Wherever a method is named below, the value is a machine-learned estimate of what it would give, not a calculation or measurement. Some random noise has been added.

For the Bi(0001)/ζ-Fe2N-type Mo2C(111) stack with H at a coverage of 0.75 ML between the layers (remark: this method has passed no lab check, and failed one on pairs that react), ML-estimated r2SCAN+rVV10 gives the work of separation (relaxed separated slabs minus the joined interface, per unit area, with the impurity on its preferred side) as 1.35 J/m2.
When the Bi-on-Ti substitution as a nearest neighbour of one F atom in an interstitial position in anatase TiO2 is treated with ML-estimated HSE06, the association energy (energy released on pairing, with all species neutral) is 3.38 eV.
For reference, the ML-estimated HSE06 pair stabilization energy (energy saved by combining two neutral defects into a neutral complex) for a pair of adjacent defects in La2O3 (P-3m1) comprising the Ba_La substitutional defect and the Mn_La substitutional defect is about 1.3 eV.
As for the first-neighbour pair formed by Cr occupying one Ga site and C at a site normally held by As in GaAs (F-43m), the complex binding energy (sum of the two neutral formation energies minus that of the neutral pair) with ML-estimated HSE06 comes out at 0.65 eV.
The table lists the ML-estimated HSE06 interstitial detachment energy (cost of moving the added interstitial far from the cluster, all species neutral) for the vacancy-centred Bi4V cluster in Si with the B_i defect attached as about 2.81 eV.
